Rough figures, taken from calculations and perturbed at random.

In approximate HSE06, the transition level below conduction band (0/-1) associated with the Si–S complex (SiGe–SGe) in Ge-I (remark: at or just beyond a band edge in HSE06) is 0.43 eV.
The approximate HSE06 result for the transition level below conduction band (0/-2) of Y on Zr's site next to interstitial H in monoclinic ZrO2 (P21/c) is about 0.9 eV.
In the case of the O–S complex (O<sub>i</sub>–S<sub>O</sub>) in monoclinic HfO<sub>2</sub> (remark: S_O–O_i(+4) has rearranged away from the named sites; S_O–O_i(+2) has rearranged away from the named sites), the transition level below conduction band (+4/+2) from approximate HSE06 is 4.46 eV.
If approximate HSE06 is used for C on O's site next to a vacancy of O in HfO2 (Pca21), the resulting transition level below conduction band (-2/-4) is 0.08 eV.
When Sb on Si's site next to a vacancy of Si in diamond cubic Si (Fd-3m) is treated with approximate HSE06, the transition level below conduction band (-1/-2) is about -0.2 eV.
For the H–Ti complex (H<sub>i</sub>–Ti<sub>Hf</sub>) in HfZrO<sub>4</sub> (#7, atomically ordered alloy), approximate HSE06 gives the transition level below conduction band (+1/0) as 1.98 eV.
